# ML estimates for possibly hypothetical materials

Calculations on ScPd2Mg (P63/mmc) with ML-r2SCAN meta-GGA yield a bulk modulus of elasticity of 108 GPa. With ML-r2SCAN and HSE06, we obtain for KCuCl2F (I4/mcm) a band center of the strongest IR absorption of 407 1/cm. Calculations on Zr4Co3Rh (Pmmm) with ML-r2SCAN meta-GGA yield a charge-current spin polarization Pj of 28 %. With ML-r2SCAN meta-GGA, we obtain for CaPd6In6 (P63/mmc) an avg. Im ε_inter for λ from 800 to 2500 nm of 43.1. With ML-r2SCAN meta-GGA, we obtain for La2Pd6H (Fm-3m) a small-sphere absorption in water over the 400–700 nm range of 11.7 μm²/μm³. Calculations on CsH2F3 (C2/c) with ML-r2SCAN shifted to the HSE06 gap yield a direct absorption edge (α = 1 μm⁻¹) of 9.51 eV. Calculations on tetragonal V8N(100)/cubic LaPb3(110) with ML-r2SCAN+rVV10 yield a closest atomic contact across the interface of 2.72 Å. With ML-r2SCAN meta-GGA, we obtain for YAg3PdO4 (Pnma) a density of 7.44 g cm⁻³. With ML-r2SCAN with HSE06 band edges, we obtain for AlN(000-1) with a ScAl3 overlayer (remark: this method failed a lab check) an EF − Ev at the interface of 3.87 eV. Calculations on Na4(Te2O7)(TeO4) (P1) with ML-r2SCAN+rVV10 yield a density of 4.79 g cm⁻³. Calculations on Ca20Zr2Sc3Al3Sn2 (Pmm2) with ML-r2SCAN meta-GGA yield an imaginary part of the dielectric constant due to interband transitions at 2 eV of 13.1. Calculations on Y4HoBe6FeSi12 (Amm2) with ML-r2SCAN meta-GGA yield a largest principal plasma frequency of 3.22 eV.